Calculated results with some random noise added

## monoclinic HfO2, N on O's site next to a vacancy of O
approximate HSE06 results
binding energy (positive if they attract) (N_O(-1) + v_O(-1) → N_O–v_O(-2)): -0.32 eV

## hexagonal La2O3 in P-3m1, one Si atom in place of a host La atom as a nearest neighbour of N substituting for O
approximate HSE06 results
remark: N_O–Si_La(+6) may not be converged; N_O–Si_La(+5) may not be converged
location of ε(+6/+5) above the valence band edge: 1.25 eV

## AlN in P63mc, Fe interstitial with charge +2, wurtzite
approximate r2SCAN results
remark: At the highest saddle the closed shell isn't the lowest electronic state; If the spin changes on the way, to 4 unpaired electrons, the barrier in r2SCAN could be as low as 1.30 eV; In HSE06 the form with 4 unpaired electrons is 0.10 eV lower, and its own barrier is 1.11 eV; If the spin changes on the way, to 2 unpaired electrons, the barrier in r2SCAN in the smaller cell could be as low as 1.97 eV
long-range migration barrier (within the (0 0 1) plane): 3.09 eV

## bixbyite Y2O3, F_O-Zr_Y complex
approximate HSE06 results
binding energy (positive if they attract) (F_O(-1) + Zr_Y(-1) → F_O–Zr_Y(-2)): 0.48 eV

## beta-Ga2O3, extra, interstitial H atom beside C in place of one O atom
approximate HSE06 results
E(+1/-1) − E_VBM: 2.41 eV

## zinc-blende InP, N at a site normally held by P with the Be-on-In substitution as its nearest neighbour
approximate HSE06 results
binding energy (positive if they attract) (Be_In(-1) + N_P(0) + 3 h⁺ → Be_In–N_P(+2)): 0.17 eV

## α-GaN, B on Ga's site next to Li on Ga's site
approximate HSE06 results
remark: the host may rearrange around B_Ga–Li_Ga(+2)
stabilization energy of the pair in B_Ga(+1) + Li_Ga(+1) → B_Ga–Li_Ga(+2): 1.2 eV

## 2H-MoS2 in P63/mmc, substitutional N on the S site in the first coordination shell of a vacancy left by a missing Mo atom
approximate HSE06 results
remark: N_S–v_Mo(-1) can rearrange into a lower defect; N_S–v_Mo can rearrange into a lower defect
binding energy associated with N_S(0) + v_Mo(-1) → N_S–v_Mo(-1): 0.11 eV